ML-DFT-r2SCAN gives orthorhombic Ti3V2 [No. 64] a plasma energy of 2.51 eV.